Estimates, from a fitted model

Here, Sc3Se4 has an ML-estimated workfunction of 2.86 electron volts.
Here, InPt2 (Immm) has an ML-estimated workfunction of 5.09 electron volts.
Here, Er3.18Ca1.82Ge4 has an ML-estimated workfunction of 3.27 electron volts.